Estimates from a network trained on simulations for real and hypothetical materials (not simulated directly).

Calculations on LaNdH3F3 [P-1] with ML-r2SCAN and HSE06 yield a high-frequency relative permittivity of 3.64. With ML-DFT-HSE06, we obtain for SrMgCr2O8 [P-1] a high-frequency relative permittivity of 3.36. Calculations on CsNaPbCl6 [P312] with ML-DFT-HSE06 yield a high-frequency relative permittivity of 2.62. With ML-DFT-r2SCAN, we obtain for Nb3Ga2Cl3O9 [R3c] a high-frequency relative permittivity of 4.09. With ML-DFT-HSE06, we obtain for (H3O)2HfCl6 [C2/c] a high-frequency relative permittivity of 2.73. With ML-HSE06, on the structure from r2SCAN, we obtain for scandium monogermanide (ScGe) [P2_13] a high-frequency dielectric constant (HSE06) of 16.6. With ML-DFT-r2SCAN, we obtain for C4H4N6S2 [C2/c] a r2SCAN electronic dielectric constant of 3.22. With ML-r2SCAN and HSE06, we obtain for CdZrTeS6 [C2/c] a high-frequency relative permittivity of 7.78. Calculations on laurionite-type strontium hydroxide iodide with ML-DFT-r2SCAN yield a r2SCAN electronic dielectric constant of 3.29. With ML-r2SCAN and r2SCAN+rVV10, we obtain for BeTl4CdS8 [C2/m] a high-frequency relative permittivity of 9.0. Calculations on Hg5O4Br2 [Ibam] with ML-DFT-r2SCAN yield a r2SCAN electronic dielectric constant of 5.94. With ML-DFT-r2SCAN, we obtain for NaLi2Al3Sb2Te2F2 [P-4m2] a r2SCAN electronic dielectric constant of 6.10. With ML-DFT-r2SCAN, we obtain for CaBe3O4 [Pmn2_1] a r2SCAN electronic dielectric constant of 3.10. With ML-DFT-HSE06, we obtain for Li10N3Cl [P-6m2] a high-frequency relative permittivity of 4.14. Calculations on Sn2B2O7 [C2/m] with ML-DFT-r2SCAN yield a r2SCAN electronic dielectric constant of 3.65. With ML-DFT-HSE06, we obtain for Ga5BiAsP3 [P21/c] a high-frequency relative permittivity of 11.5. With ML-DFT-r2SCAN, we obtain for Ba2Au2ThS5 [C2/m] a r2SCAN electronic dielectric constant of 6.45. Calculations on BaHoFe4O7 [P1] with ML-DFT-HSE06 yield a high-frequency relative permittivity of 4.47. With ML-DFT-r2SCAN, we obtain for AcBaAsSe [Pmmn] a r2SCAN electronic dielectric constant of 7.45. With ML-DFT-r2SCAN, we obtain for SrLaEuNbO6 [P-1] a high-frequency relative permittivity of 6.01. Calculations on Tl2Ba3Mo3Re2O20 [I41/a] with ML-DFT-HSE06 yield a high-frequency relative permittivity of 3.34. With ML-DFT-HSE06, we obtain for Tl4TeRh7Br23 [R3] a high-frequency relative permittivity of 5.81. With ML-DFT-HSE06, we obtain for BiTiVO6 [P1] a high-frequency relative permittivity of 5.07. Calculations on RbLaSe2S3 [R-3m] with ML-DFT-HSE06 yield a high-frequency relative permittivity of 4.79.